Machine-learning estimates, not calculations

Calculations on a P4/mmm TiAl(001)/I-42m Ag2ZnSnS4(001) junction with ML-estimated r2SCAN+rVV10 (remark: this method failed a lab check: work of separation) yield a work of interfacial separation of 3.51 J m-2.